These calculated values have been blurred a little, so none is exact

Task: estimate the approximate hybrid DFT (HSE06) result for a pair made of Si incorporated on the Hf sublattice and Sc incorporated on the Hf sublattice in baddeleyite-type HfO$_{2}$.
Answer: E$_{bind}$ for (Sc$_\text{Hf}$–Si$_\text{Hf}$)′′ from Sc$_\text{Hf}$′ + Si$_\text{Hf}$′ (positive means attraction) 0.22 eV

Q: What does approximate hybrid DFT (HSE06) give for a pair made of Ti incorporated on the Zr sublattice and Sr incorporated on the Zr sublattice in monoclinic ZrO$_{2}$?
A: The E$_{bind}$ for (Sr$_\text{Zr}$–Ti$_\text{Zr}$)′′ from Sr$_\text{Zr}$′′ + Ti$_\text{Zr}^{×}$ (positive means attraction) is 0.33 eV.

Q: What does approximate hybrid DFT (HSE06) give for a pair made of F in an interstitial position and Mg incorporated on the Si sublattice in 4H-SiC?
A: The (0/-1) CTL above the VBM is 0.64 eV.

Task: estimate the approximate hybrid DFT (HSE06) result for a pair made of Sr incorporated on the Hf sublattice and La incorporated on the Hf sublattice in ordered Hf$_{0.5}$Zr$_{0.5}$O$_{2}$ in Pc (an ordered alloy) (remark: the host may rearrange around La_Hf–Sr_Hf(+2); the host may rearrange around La_Hf–Sr_Hf(+1)).
Answer: (+2/+1) CTL above the VBM 0.63 eV

Q: What does approximate hybrid DFT (HSE06) give for a pair made of Be incorporated on the Al sublattice and Be incorporated on the Al sublattice in AlN?
A: The E$_{bind}$ for neutral pair from neutral constituents (positive means attraction) is 0.34 eV.

Task: estimate the approximate hybrid DFT (HSE06) result for a pair made of C incorporated on the O sublattice and Al incorporated on the Ga sublattice in β-Ga$_{2}$O$_{3}$ in C2/m.
Answer: (-1/-2) CTL above the VBM 4.99 eV

Q: What does approximate hybrid DFT (HSE06) give for S on N's site next to interstitial F in wurtzite GaN in P63mc (remark: the host may rearrange around S_N–F_i(+2); F_i can rearrange into a lower defect)?
A: The E$_{bind}$ for (S$_\text{N}$–F$_\text{i}$)$^{••}$ from S$_\text{N}^{•}$ + F$_\text{i}^{•}$ (positive means attraction) is 0.49 eV.

Q: What does approximate hybrid DFT (HSE06) give for a pair made of Zn incorporated on the Al sublattice and Ge incorporated on the Al sublattice in α-Al$_{2}$O$_{3}$ (remark: some electrons of Ge_Al–Zn_Al(-4) may be the host's own; Ge_Al–Zn_Al(-4) may not be converged; some electrons of Ge_Al(-3) may be the host's own)?
A: The E$_{bind}$ for (Ge$_\text{Al}$–Zn$_\text{Al}$)′′′′ from Ge$_\text{Al}$′′′ + Zn$_\text{Al}$′ (positive means attraction) is -0.66 eV.